Surrogate-model predictions

m-hafnium oxide, magnesium–lutetium complex (MgHf–LuHf)
functional: ML-estimated HSE06
remark: shallow levels aren't counted
(+2/+1) double donor level above the valence band: 0.17 eV

ordered Hf<sub>0.5</sub>Zr<sub>0.5</sub>O<sub>2</sub> in Pc, monoclinic, zinc–tungsten complex (ZnZr–WZr), ordered alloy
functional: ML-estimated HSE06
remark: shallow levels aren't counted
(+1/0) donor level above the valence band: 0.93 eV